A fitted model's guesses for known or invented materials (not simulated directly):

With ML-DFT (r2SCAN), we obtain for ScNb8Ni4O15 (I4/mmm) an estimated bandgap of 0.00 eV.
Calculations on a (10-11) slab of Sc (scandium) (No. 166) with ML-DFT (r2SCAN) yield a WF of 3.33 eV.